# Predictions of a model fitted to DFT for known or invented materials (not calculations)

When monoclinic La₃Au₂O (C2/c, monoclinic) is calculated with ML-DFT (r2SCAN), the plasma frequency is 2.16 eV.
When the (010) surface of orthorhombic BiYO₃ (Iba2, orthorhombic) (from the bulk band edges) is calculated with ML-hybrid DFT (HSE06), the ionization energy is 6.10 eV.